trigonal MgI$_2$ (0001) grown on monoclinic PbTi$_3$O$_7$ (100)
functional: ML-r2SCAN+rVV10
remark: this method failed a lab check
work of separation per unit area: 0.23 J/m^2

cubic BaS (100) grown on cubic Cu (100), lattice match 3
functional: ML-r2SCAN+rVV10
remark: this method failed a lab check
work of separation per unit area: 1.05 J/m^2

cubic NiSi$_2$ (110) grown on cubic AlP (110)
functional: ML-r2SCAN+rVV10
remark: this method failed a lab check
work of separation per unit area: 1.62 J/m^2

rhombohedral CuCrO$_2$ (1-102) grown on cubic BN (100)
functional: ML-r2SCAN+rVV10
remark: this method failed a lab check
work of separation per unit area: 2.58 J/m^2

cubic BaNbO$_3$ (100) grown on hexagonal Ta$_3$AlC$_2$ (0001)
functional: ML-r2SCAN+rVV10
remark: this method failed a lab check
work of separation per unit area: 2.70 J/m^2

Pm-3m YbHg(110) on Fm-3m LaSe(100)
functional: ML-r2SCAN+rVV10
remark: this method failed a lab check
work of separation per unit area: 1.19 J/m^2

TiO$_2$ (101) [P4$_2$/mnm] grown on trigonal CaCd$_2$Sb$_2$ (0001)
functional: ML-r2SCAN+rVV10
remark: this method failed a lab check
work of separation per unit area: 0.57 J/m^2

cubic Au (110) grown on tetragonal YSi$_2$ (101), lattice match 3
functional: ML-r2SCAN+rVV10
remark: this method failed a lab check
work of separation per unit area: 2.81 J/m^2

cubic LaCd (100) grown on triclinic HfZrO$_4$ (101) [baddeleyite (-101)]
functional: ML-r2SCAN+rVV10
remark: this method failed a lab check
work of separation per unit area: 1.86 J/m^2

hexagonal YCu$_5$ (0001) grown on rhombohedral TeO$_3$ (11-20)
functional: ML-r2SCAN+rVV10
remark: this method failed a lab check
work of separation per unit area: 5.45 J/m^2

P213 RhSi(100) on P6/mmm YSi2(10-10)
functional: ML-r2SCAN+rVV10
remark: this method failed a lab check
work of separation per unit area: 2.21 J/m^2

InSe (0001) [P6$_3$/mmc] grown on cubic BaF$_2$ (111)
functional: ML-r2SCAN+rVV10
remark: this method failed a lab check
work of separation per unit area: 0.23 J/m^2

cubic Ni$_3$Ge (100) grown on tetragonal LaOF (100), lattice match 2
functional: ML-r2SCAN+rVV10
remark: this method failed a lab check
work of separation per unit area: 1.28 J/m^2

cubic VTc (110) grown on rhombohedral CaSnF$_6$ (11-20)
functional: ML-r2SCAN+rVV10
remark: this method failed a lab check
work of separation per unit area: 1.88 J/m^2

cubic Pd (111) grown on tetragonal ThSiO$_4$ (110), lattice match 2
functional: ML-r2SCAN+rVV10
remark: this method failed a lab check
work of separation per unit area: 1.06 J/m^2

tetragonal MoO$_2$ (101) grown on tetragonal BaTiO$_3$ (110)
functional: ML-r2SCAN+rVV10
remark: this method failed a lab check
work of separation per unit area: 1.76 J/m^2

orthorhombic Sb$_2$S$_3$ (100) grown on monoclinic SrNb$_2$O$_6$ (010)
functional: ML-r2SCAN+rVV10
remark: this method failed a lab check
work of separation per unit area: 0.45 J/m^2

tetragonal Ti$_4$O$_5$ (001) grown on trigonal GeO$_2$ (01-11), lattice match 3
functional: ML-r2SCAN+rVV10
remark: this method failed a lab check
work of separation per unit area: 2.73 J/m^2

cubic InP (110) grown on tetragonal Bi$_2$O$_2$Se (103)
functional: ML-r2SCAN+rVV10
remark: this method failed a lab check
work of separation per unit area: 0.77 J/m^2

R-3 ZnSnF6(01-12) on Fdd2 Sr3As4(010)
functional: ML-r2SCAN+rVV10
remark: this method failed a lab check
work of separation per unit area: 1.18 J/m^2

tetragonal MnPt (001) grown on tetragonal Ba$_2$SnO$_4$ (001)
functional: ML-r2SCAN+rVV10
remark: this method failed a lab check
work of separation per unit area: 1.13 J/m^2

cubic Al (100) grown on tetragonal LiOH (001)
functional: ML-r2SCAN+rVV10
remark: this method failed a lab check
work of separation per unit area: 0.23 J/m^2

tetragonal La$_2$BiO$_2$ (101) grown on cubic TiC (100), lattice match 2
functional: ML-r2SCAN+rVV10
remark: this method failed a lab check
work of separation per unit area: 1.14 J/m^2

cubic PbS (100) grown on triclinic HfZrO$_4$ (001) [baddeleyite (001)]
functional: ML-r2SCAN+rVV10
remark: this method failed a lab check
work of separation per unit area: 0.90 J/m^2